1. β-Al1.5In0.25Ga0.25O3/β-Al0.75In0.5Ga0.75O3 on β-Al0.75In0.5Ga0.75O3(−201): an ML model of a dielectric-dependent hybrid + SOC (remark: this method failed a lab check) valence band offset (β-Al1.5In0.25Ga0.25O3 relative to β-Al0.75In0.5Ga0.75O3) -0.42 eV